BaHf(BO3)2 (space group R-3c), manganese-for-hafnium substitution | ML-r2SCAN with HSE06 band edges (remark: further charges may be stable) | acceptor level (0/1-) above Ev: 2.39 eV
Sc3ZrCo4 (space group P4/mmm) | ML-r2SCAN | shear modulus G: 70 GPa